We used a machine-learned model to estimate what the named method would give for every value below; these are not calculations or measurements. Some random noise has been added.

The entry for a pair made of a Zr substitutional and a Zr substitutional (Zr_Ge–Zr_Ge) in α-Ge records the ML-predicted HSE06 binding energy (positive if they attract) (between neutral defects) as 2.57 eV.
The work of separation after relaxation for the interface between silver (111) and PtCoO<sub>2</sub> (01-12) containing 9.3 boron atoms per square nanometre (remark: this method has passed no lab check, and failed one on pairs that react), according to ML-predicted r²SCAN+rVV10, is 1.9 J/m².
Entry for interstitial H next to interstitial Na in zinc-blende GaAs (F-43m): ML-predicted HSE06 binding energy (positive if they attract) (between neutral defects) = 0.96 eV.
Based on ML-predicted r²SCAN+rVV10, the relaxed work of adhesion for the copper (111)/tantalum disilicide (0001) interface with carbon impurities at 8.9e14 cm⁻² (remark: this method has passed no lab check, and failed one on pairs that react) is estimated at 2.4 J/m².
With the ML-predicted r²SCAN+rVV10 functional, the interfacial work of separation (both surfaces relaxed, impurity retained by the one that binds it more strongly) for the aluminum (111)/tantalum monoboride (111) interface with 3.1 boron atoms per square nanometre (remark: this method has passed no lab check, and failed one on pairs that react) works out to 3.0 J/m².
With the ML-predicted HSE06 functional, the binding energy (positive if they attract) (between neutral defects) for Hf at an interstitial site neighboring O at an interstitial site in B3 AlAs works out to 1.9 eV.
What does ML-predicted r²SCAN give for the minimum segregation energy (interface minus semiconductor interior, at the most favourable site) of substitutional magnesium at the interface between Ta<sub>0.7</sub>Ga<sub>0.3</sub>O<sub>2.2</sub> and silicon (001) (remark: an idealized interface; a learned potential made the glass)? -3.34 eV.
The work of separation for a layer of tungsten (110) on a substrate of rock salt-type tantalum nitride (110) with 9.8 atoms/nm² of phosphorus sandwiched between them (remark: not checked against measurements), according to ML-predicted r²SCAN, is 2.4 J/m².
In the case of aluminum on the Si sublattice at the interface of SiGe (001) with an overlayer of Gd<sub>3</sub>Si<sub>5</sub> (remark: an idealized interface), the interfacial segregation energy from ML-predicted r²SCAN is -0.7 eV.
With the ML-predicted HSE06 functional, the binding energy (positive if they attract) (between neutral defects) for an As–Ge defect pair (As_S–Ge_Zn) in zinc-blende ZnS works out to 4.30 eV.
The neutral binding energy (referenced to the two isolated neutral defects, positive if pairing is favoured) for the F_Se substitutional defect adjacent to the W monovacancy in tungsten diselenide monolayer, according to ML-predicted HSE06, is 2.0 eV.
In the ML-predicted HSE06 description of a Ca–F defect pair (CaGe–FGe) in diamond-cubic germanium (#227), the binding energy (positive if they attract) (between neutral defects) is 3.6 eV.
Here the relaxed separation work (lower of the values for leaving the impurity on the film or on the substrate) for an overlayer of bismuth (0001) on dimolybdenum nitride (100) with nitrogen at a coverage of 1.14 ML at the buried interface (remark: this method has passed no lab check, and failed one on pairs that react) is given by ML-predicted r²SCAN+rVV10 as 0.72 J/m².
Next is a cluster of four Te substituted next to a vacancy in diamond-cubic Ge (Fd-3m) after capturing the H_i defect, where ML-predicted HSE06 puts the interstitial detachment energy (cost of moving the added interstitial far from the cluster, all species neutral) at 1.4 eV.
